Formula, Space group, System, Theory, Remark, Result
WCrFe14, P4/mmm, -, ML-DFT-r2SCAN, -, ωp 3.68 eV
a-La0.52Hf0.36Ti0.12O1.74, -, -, ML-r2SCAN with HSE06's shift, a learned potential made the glass; this method failed a lab check, estimated Tauc gap 4.71 eV
SrPt2Fe3, P6/mmm, -, ML-DFT-r2SCAN, -, ωp 4.07 eV
CdSnAsP, Cc, "As vacancy, in the growth that favours it most", ML-r2SCAN with HSE06 band edges, further charges may be stable, formation energy with the Fermi level at midgap 1.47 eV
a-As12Se62Te26, -, -, ML-r2SCAN+D3, a learned potential made the glass, formation energy per atom (ΔEf) 0.06 eV per atom
Ti3Sn2Sb3As, Pnnm, -, ML-r2SCAN+rVV10, -, formation enthalpy -0.42 eV per atom
GaS monolayer/ZrSiTe interface, -, -, ML-r2SCAN+rVV10 with HSE06 band edges, this method failed a lab check, n-type Schottky barrier height 1.33 eV
RuAl(110) on MgO(110) (rock salt structure), -, -, ML-r2SCAN+rVV10, this method failed a lab check, W_sep 2.11 J m⁻²
crystalline WOs deposited on a-Al2O3, -, -, ML-DFT-r2SCAN, a learned potential made the glass, W_sep (unrelaxed) 2.40 J m⁻²
(20-1)-oriented CsAg3Te2 surface, C2/m, from the bulk band edges, ML-DFT-HSE06, -, IP 4.23 eV
"interface of In0.4375Ga0.5625P with ZnS0.5Te0.5, (110) orientation, at the in-plane lattice constant of GaP", -, -, ML-HSE06 + SOC, this method failed a lab check, conduction band lineup (second layer measured from the first layer) 0.20 eV
crystalline WYN2 on amorphous ZrO2, -, -, ML-DFT-r2SCAN, a learned potential made the glass, W_sep (unrelaxed) 2.63 J m⁻²
Cd2Sn3MoAu6S18, Imm2, -, ML-r2SCAN+rVV10, -, rigidity modulus 14.3 GPa
Co(0001)/MgCO3(10−14) interface, -, -, ML-r2SCAN+rVV10, this method failed a lab check, W_sep 0.58 J m⁻²
SrNi3As2, C2/m, "neutral point defect V_Sr, strontium-rich environment", ML-DFT-r2SCAN, -, formation enthalpy 3.13 eV
LiZrTiAlPd2Pb, Ccce, temperature: 300, ML-r2SCAN+rVV10, -, "isotope-pure κph at T = 300 K, averaged over directions (BTE, r2SCAN) 5.0 W/(m K)"
Fm-3m Fe3Al(110) on P-3m1 La2O2Se(0001), -, -, ML-r2SCAN+rVV10, this method failed a lab check, W_sep 1.39 J m⁻²
Sr2MgTeO6, Fm-3m, -, ML-DFT-r2SCAN, -, me* 0.41 m₀
Ba5La9MnSb8, P2_1, -, ML-r2SCAN+rVV10, without LO-TO splitting, highest optical phonon frequency at Γ 152 cm^-1
a-Ti0.38Nb0.33La0.29O2.02, -, -, ML-DFT-r2SCAN, a learned potential made the glass, zero-frequency dielectric constant 25.7
a-Ta0.76Lu0.13Si0.11O2.315, -, -, ML-r2SCAN+rVV10, a learned potential made the glass, modulus of elasticity 88 GPa
film of a-Hf2O5 on 4H-SiC, -, -, ML-r2SCAN with hybrid band edges, a learned potential made the glass; this method failed a lab check, conduction band lineup (insulator measured from the semiconductor) 0.96 eV
Gd4Si3S12, R3c, "point defect N_S, growth conditions most conducive to defect formation", ML-r2SCAN+rVV10 with HSE06 band edges, further charges may be stable, formation energy with the Fermi level at midgap 1.50 eV
CdGa4As4S, R3m, point defect C_As, ML-DD-RSH-CAM, further charges may be stable, (0/-) thermodynamic transition level above the valence band edge 0.02 eV